the NiAl (110)/TiO2-terminated cubic perovskite-structured SrTiO3 (001) interface was studied in ML-r2SCAN+rVV10 with HSE06 band edges, where its n-SBH equals 0.16 eV.
TiN(001) on Mg2SiO4(100) (olivine structure) was studied in ML-r2SCAN+rVV10 with HSE06 band edges, where its n-SBH equals 2.12 eV.
Within ML-r2SCAN+rVV10 with HSE06 band edges, Li(110) on ZrO2(100) (polar orthorhombic hafnia structure) is found to have an n-SBH of 0.81 eV.
the Ni (111)/orthorhombic perovskite-structured NaTaO3 (120) interface was studied in ML-r2SCAN+rVV10 with HSE06 band edges, where its n-SBH equals 0.38 eV.
Ga(010) on KBr(001) (rock salt structure) was studied in ML-r2SCAN+rVV10 with HSE06 band edges, where its n-SBH equals 3.09 eV.
Within ML-r2SCAN+rVV10 with HSE06 band edges, RuAl(110) on Nb2O5(111) (B-type pentoxide structure) is found to have an n-SBH of 0.55 eV.
Within ML-r2SCAN+rVV10 with HSE06 band edges, the Pt (001)/berlinite-structured AlPO4 (10−12) interface is found to have an n-SBH of 3.66 eV.
Within ML-r2SCAN+rVV10 with HSE06 band edges, the Au (111)/B-type pentoxide-structured Ta2O5 (111) interface is found to have an n-SBH of 1.64 eV.